Machine-learning estimates, not calculations

Formula  Space group  System  Method  Result
4H-silicon carbide  P63mc  Al(Si)–Pd(C) center  ML-estimated HSE06  binding energy of the complex for Al(Si)¹⁻ + Pd(C)¹⁺ → (Al(Si)–Pd(C))⁰ (energy cost of separating the pair) 0.99 eV
wurtzite GaN  P63mc  Sn on Ga's site next to interstitial C  ML-estimated HSE06  binding energy of the complex for neutral pair from neutral constituents (energy cost of separating the pair) 0.86 eV